compound; symmetry; method; remark; result
tetragonal CaK2SiTe; P4/nmm, #129; ML-r²SCAN+rVV10; -; formation energy -0.82 eV atom⁻¹
R-3m Al4C3(0001) with a P2_1/c MoO2(100) overlayer; -; ML-r²SCAN+rVV10 with HSE06 band edges; this method failed a lab check; φBn 1.30 eV
tetragonal Cu2O4Ta; P4_122, #91; ML-r²SCAN; -; plasma energy 0.48 eV
ML PtTe2/TiSe2; -; ML-r²SCAN+rVV10; -; unrelaxed separation energy per unit area 0.30 J m⁻²
W(110) in contact with B-terminated TaB2(0001) (aluminium diboride structure); -; ML-r²SCAN+rVV10; this method failed a lab check; interface separation energy 5.20 J m⁻²
Ibam Ba2ZnAs2(110)/F-43m InP(110) interface; -; ML-r²SCAN+rVV10 with HSE06 band edges; -; valence-band offset (Ba2ZnAs2 minus InP) 0.95 eV
orthorhombic ClErO3Se; Pnma, #62; ML-r²SCAN, without spin-orbit coupling, over all directions; -; me* 3.6 m_0
CaAl2S4; Pca21; ML-HSE06; -; electronic contribution to the dielectric constant 4.39